Estimates, from a fitted model

For each compound: ML-estimated energy gap [eV]; ML-estimated room-temperature thermal conductivity [W/(m K)]
Sr0.97Ti0.03Si2B2O8, 5.74, 3.89
Cs4MnCu2Sn2O8, 2.30, 1.31
FeK2Se8Si3, 2.06, 1.00
Sr0.25Ca0.75SiO3, 7.09, 2.27
CsTi0.7W1.3O6, 3.28, 1.34
CsCdI3, 3.25, 0.335
Bi2Pb2O5 (P-1), 2.59, 1.35
Ti2SnGeS6, 0.90, 1.17